Hf–Si–O–N glass (26.6 at.% Hf, 9.8 at.% Si, 45.2 at.% O and 18.4 at.% N)
functional: ML-r2SCAN with HSE06's shift
remark: a learned potential made the glass; this method failed a lab check
estimated E_Tauc: 3.99 eV

InGeTeSe glass (atomic ratio In:Ge:Te:Se = 30:16:12:42)
functional: ML-r2SCAN with HSE06's shift
remark: a learned potential made the glass; this method failed a lab check
estimated E_Tauc: 0.82 eV

SbSeS glass (atomic ratio Sb:Se:S = 51:35:14)
functional: ML-r2SCAN with HSE06's shift
remark: a learned potential made the glass; this method failed a lab check
estimated E_Tauc: 0.89 eV

WGePSe glass (atomic ratio W:Ge:P:Se = 34:24:17:25)
functional: ML-r2SCAN with HSE06's shift
remark: a learned potential made the glass; this method failed a lab check
estimated E_Tauc: 1.79 eV

Si–Al–B–O–N glass (20.4 at.% Si, 14.9 at.% Al, 3.9 at.% B, 44.4 at.% O and 16.4 at.% N)
functional: ML-r2SCAN with HSE06's shift
remark: a learned potential made the glass; this method failed a lab check
estimated E_Tauc: 5.57 eV

GeTeSeS glass (atomic ratio Ge:Te:Se:S = 37:37:20:6)
functional: ML-r2SCAN with HSE06's shift
remark: a learned potential made the glass; this method failed a lab check
estimated E_Tauc: 0.70 eV

GeTeS glass (atomic ratio Ge:Te:S = 37:52:11)
functional: ML-r2SCAN with HSE06's shift
remark: a learned potential made the glass; this method failed a lab check
estimated E_Tauc: 0.52 eV

Mg–Ti–O glass (41.5 at.% Mg, 5.7 at.% Ti and 52.8 at.% O)
functional: ML-r2SCAN with HSE06's shift
remark: a learned potential made the glass; this method failed a lab check
estimated E_Tauc: 4.39 eV

Si–Zr–O–N glass (25.7 at.% Si, 14.4 at.% Zr, 19.2 at.% O and 40.7 at.% N)
functional: ML-r2SCAN with HSE06's shift
remark: a learned potential made the glass; this method failed a lab check
estimated E_Tauc: 3.48 eV

La–Nb–O glass (19 at.% La, 15 at.% Nb and 66 at.% O)
functional: ML-r2SCAN with HSE06's shift
remark: a learned potential made the glass; this method failed a lab check
estimated E_Tauc: 4.69 eV

In–Ca–Si–O–N glass (37.3 at.% In, 6 at.% Ca, 2.8 at.% Si, 27 at.% O and 27 at.% N)
functional: ML-r2SCAN with HSE06's shift
remark: a learned potential made the glass; this method failed a lab check
estimated E_Tauc: 1.78 eV

GeTeSeS glass (atomic ratio Ge:Te:Se:S = 36:20:31:13)
functional: ML-r2SCAN with HSE06's shift
remark: a learned potential made the glass; this method failed a lab check
estimated E_Tauc: 0.99 eV